Estimates for ideal, clean interfaces

ML-estimated r2SCAN+rVV10 run on Ta5Ge3(101) [I4/mcm] on HoHg(110) [Pm-3m] finished: work of separation = 2.93 J/m²
ML-estimated r2SCAN+rVV10 run on NaH(100) [Fm-3m] on BPO4(100) [I-4] finished: work of separation = 0.55 J/m²
ML-estimated r2SCAN+rVV10 run on LaZn5(11-21) [P6/mmm] on YCu5(10-10) [P6/mmm] finished: work of separation = 2.43 J/m²
ML-estimated r2SCAN+rVV10 run on film of Cd(0001) on Sn-ended Ti2SnC(0001) (211 MAX type) (remark: this method has passed no lab check, and failed one on pairs that react) finished: work of separation = 1.18 J/m²
ML-estimated r2SCAN+rVV10 run on Pt3Si(11-1) [C2/m] on Ti3AlC2(0001) [P6_3/mmc] finished: work of separation = 5.1 J/m²
ML-estimated r2SCAN+rVV10 run on HfTe5(010) [Cmcm] on BaZnOS(011) [Cmcm] (remark: this method failed a lab check: work of separation) finished: work of separation = 0.38 J/m²
ML-estimated r2SCAN+rVV10 run on HoTl(111) [Pm-3m] on SrSb2O6(11-20) [P-31m] (remark: this method failed a lab check: work of separation) finished: work of separation = 3.87 J/m²
ML-estimated r2SCAN+rVV10 run on Ti6Ge5(010) [Ibam] on NaTmS2(10-14) [R-3m] (remark: this method failed a lab check: work of separation) finished: work of separation = 1.08 J/m²
ML-estimated r2SCAN+rVV10 run on NiB(010) [Cmcm] on RuGa2(111) [Fddd] (remark: this method failed a lab check: work of separation) finished: work of separation = 2.49 J/m²
ML-estimated r2SCAN+rVV10 run on TiC(100) [Fm-3m] on IrO2(100) [P4_2/mnm] finished: work of separation = 3.19 J/m²
ML-estimated r2SCAN+rVV10 run on HfSi2(021) [Cmcm] on Hf5Si3(10-10) [P6_3/mcm] finished: work of separation = 3.58 J/m²
ML-estimated r2SCAN+rVV10 run on WSe2(0001) [P6_3/mmc] on GaAs(100) [F-43m] finished: work of separation = 0.34 J/m²
ML-estimated r2SCAN+rVV10 run on YB12(100) [Fm-3m] on Y2MoO6(100) [C2/c] (remark: this method failed a lab check: work of separation) finished: work of separation = 2.11 J/m²
ML-estimated r2SCAN+rVV10 run on LaS(100) [Fm-3m] on LiF(100) [Fm-3m] (remark: this method failed a lab check: work of separation) finished: work of separation = 0.52 J/m²
ML-estimated r2SCAN+rVV10 run on Fm-3m Al(111) on Pnma Na2S5(001) (remark: this method failed a lab check: work of separation) finished: work of separation = 1.3 J/m²
ML-estimated r2SCAN+rVV10 run on ZrPtGe(100) [Pnma] on Al(110) [Fm-3m] finished: work of separation = 2.97 J/m²
ML-estimated r2SCAN+rVV10 run on Ni3S2(10-11) [R32] on Ti2AlN(10-10) [P6_3/mmc] finished: work of separation = 1.71 J/m²
ML-estimated r2SCAN+rVV10 run on I4/mmm Mn2Au(001) on R-3 TiNb3O6(10-11) (remark: this method failed a lab check: work of separation) finished: work of separation = 1.68 J/m²
ML-estimated r2SCAN+rVV10 run on Fm-3m ScS(100) on P-3m1 Hf2N2S(01-11) (remark: this method failed a lab check: work of separation) finished: work of separation = 1.17 J/m²
ML-estimated r2SCAN+rVV10 run on K2PtCl6(110) [Fm-3m] on Cu3NbSe4(110) [P-43m] finished: work of separation = 0.36 J/m²
ML-estimated r2SCAN+rVV10 run on Li(110) on Al-ended Nb2AlC(0001) (211 MAX structure) (remark: this method has passed no lab check, and failed one on pairs that react) finished: work of separation = 2.07 J/m²
ML-estimated r2SCAN+rVV10 run on ZrTe(10-11) [P-6m2] on CuAlS2(110) [I-42d] (remark: this method failed a lab check: work of separation) finished: work of separation = 1.64 J/m²
ML-estimated r2SCAN+rVV10 run on PbZrO3(001) [Pbam] on LaCuO2(01-12) [R-3m] finished: work of separation = 1.33 J/m²
ML-estimated r2SCAN+rVV10 run on RbNdS2(0001) [R-3m] on WS2(0001) [P6_3/mmc] finished: work of separation = 0.22 J/m²
ML-estimated r2SCAN+rVV10 run on film of Cu(001) on TiN(110) (rock salt type) (remark: this method has passed no lab check, and failed one on pairs that react) finished: work of separation = 2.89 J/m²
ML-estimated r2SCAN+rVV10 run on R-3c Al6Ge5(11-20) on R-3m YOF(01-12) finished: work of separation = 1.15 J/m²
ML-estimated r2SCAN+rVV10 run on PbS(100) [Fm-3m] on SrCl2(110) [Fm-3m] finished: work of separation = 0.37 J/m²
ML-estimated r2SCAN+rVV10 run on MoP(10-10) [P-6m2] on RbLuS2(10-11) [R-3m] (remark: this method failed a lab check: work of separation) finished: work of separation = 0.33 J/m²
ML-estimated r2SCAN+rVV10 run on MoP(10-10) [P-6m2] on FeRh(100) [Pm-3m] finished: work of separation = 3.97 J/m²
ML-estimated r2SCAN+rVV10 run on YAg(110) [Pm-3m] on CaCrO4(110) [I4_1/amd] (remark: this method failed a lab check: work of separation) finished: work of separation = 2.16 J/m²
ML-estimated r2SCAN+rVV10 run on Na(110) [Im-3m] on TiNiSn(110) [F-43m] (remark: this method failed a lab check: work of separation) finished: work of separation = 1.5 J/m²
ML-estimated r2SCAN+rVV10 run on InTe(111) [Fm-3m] on NbAu2(11-20) [P6/mmm] finished: work of separation = 1.79 J/m²